Properties predicted by machine learning for materials that may not exist (not simulated directly):

MnSnC2 (Pna21), neutral Mn vacancy, Mn-rich by ML-r2SCAN meta-GGA => total magnetic moment change ΔM 2.88 μB